Approximate values from a learned model

crystal  space group  method  predicted bandgap energy [eV]
Al₁₂O₁₇  R3m, rhombohedral  ML-GW (G0W0@HSE06)  5.59
NaBa2Cu3Se6  Fmmm  ML-DFT-HSE06  0.00